## non-crystalline lanthanum-tin-germanium (55 at.% La, 16 at.% Sn and 29 at.% Ge)
ML-r2SCAN+rVV10 results
remark: a learned potential made the glass
formation energy: -0.65 eV/atom

## non-crystalline iron-tantalum-boron (70 at.% Fe, 12 at.% Ta and 18 at.% B)
ML-r2SCAN results
remark: a learned potential made the glass
formation energy: 0.04 eV/atom

## Ti$_{20.9}$La$_{7.4}$Nb$_{5.4}$O$_{66.3}$ glass
ML-r2SCAN+rVV10 results
remark: a learned potential made the glass
formation energy: -3.38 eV/atom

## Zr$_{18.7}$Ti$_{6.5}$Hf$_{4.4}$Al$_{4.4}$O$_{65.9}$ glass
ML-r2SCAN+rVV10 results
remark: a learned potential made the glass
formation energy: -3.56 eV/atom

## amorphous Hf55Al27Lu18 oxynitride with 29% N
ML-r2SCAN+rVV10 results
remark: a learned potential made the glass
formation energy: -3.00 eV/atom

## titanium-tin-tellurium glass (16 at.% Ti, 11 at.% Sn and 73 at.% Te)
ML-r2SCAN+rVV10 results
remark: a learned potential made the glass
formation energy: -0.19 eV/atom

## non-crystalline magnesium-gallium-boron (54 at.% Mg, 26 at.% Ga and 20 at.% B)
ML-r2SCAN results
remark: a learned potential made the glass
formation energy: 0.03 eV/atom

## Zr$_{19.1}$Si$_9$Mg$_{7.9}$O$_{64}$ glass
ML-r2SCAN+rVV10 results
remark: a learned potential made the glass
formation energy: -3.36 eV/atom

## phosphorus-carbon glass (54 at.% P and 46 at.% C, 2.836 g/cc)
ML-r2SCAN+rVV10 results
remark: a learned potential made the glass
formation energy: 0.23 eV/atom

## amorphous Zr61La21Si18 oxide
ML-r2SCAN+rVV10 results
remark: a learned potential made the glass
formation energy: -3.58 eV/atom

## amorphous Sn65W15In12Si8 oxide
ML-r2SCAN+rVV10 results
remark: a learned potential made the glass
formation energy: -1.90 eV/atom

## amorphous Al67Ca24Zr9 oxide
ML-r2SCAN+rVV10 results
remark: a learned potential made the glass
formation energy: -3.30 eV/atom

## molybdenum-boron-nitrogen glass (47 at.% Mo, 24 at.% B and 29 at.% N)
ML-r2SCAN results
remark: a learned potential made the glass
formation energy: -0.21 eV/atom

## amorphous W63Co9Si16Bi12
ML-r2SCAN results
remark: a learned potential made the glass
formation energy: 0.34 eV/atom

## amorphous C62B25Ti13 oxide
ML-r2SCAN+rVV10 results
remark: a learned potential made the glass
formation energy: -2.35 eV/atom

## amorphous In8Si86Te6
ML-r2SCAN+rVV10 results
remark: a learned potential made the glass
formation energy: 0.16 eV/atom

## gallium-selenium-sulfur glass (20 at.% Ga, 42 at.% Se and 38 at.% S)
ML-r2SCAN+rVV10 results
remark: a learned potential made the glass
formation energy: -0.23 eV/atom

## Si$_{30.6}$Mg$_{4.2}$O$_{65.3}$ glass
ML-r2SCAN+rVV10 results
remark: a learned potential made the glass
formation energy: -2.96 eV/atom

## In0.76Hf0.13Zr0.11Ox glass
ML-r2SCAN+rVV10 results
remark: a learned potential made the glass
formation energy: -2.30 eV/atom

## amorphous W69Pd26Ir5
ML-r2SCAN results
remark: a learned potential made the glass
formation energy: 0.32 eV/atom

## amorphous As16Si9Te75
ML-r2SCAN+rVV10 results
remark: a learned potential made the glass
formation energy: 0.09 eV/atom

## silicon-antimony-selenium glass (12 at.% Si, 21 at.% Sb and 67 at.% Se)
ML-r2SCAN+rVV10 results
remark: a learned potential made the glass
formation energy: -0.24 eV/atom

## amorphous Ti69Zr31 oxide
ML-r2SCAN+rVV10 results
remark: a learned potential made the glass
formation energy: -3.42 eV/atom

## amorphous Al73Y27 oxynitride with 5% N
ML-r2SCAN+rVV10 results
remark: a learned potential made the glass
formation energy: -3.29 eV/atom